The ML-estimated phonon thermal conductivity characteristic of Li3GeP7 is 8.5 W/(m K).
Ge0.99Se0.6Te0.4Ti0.02's ML-estimated phonon thermal conductivity is 0.56 W/m·K.